Properties predicted by machine learning for possibly hypothetical materials.

With ML-r2SCAN, we obtain for La7Ge3N2 (space group Cmmm) a rms Fermi velocity of 3.77 ×10⁵ m/s.
With ML-r2SCAN, we obtain for Bi4Sn9Ba4Sb2S2 (space group R-3m) a wavelength (dip in reflectance) of 513 nm.
With ML-r2SCAN+rVV10, we obtain for S22H26Br2N2O2 (space group P-1) an estimated gap slope with log volume of 0.68 eV.
Calculations on NpI2O6 (space group Imm2) with ML-r2SCAN+rVV10 yield a net magnetic moment of 0.002 μB per atom.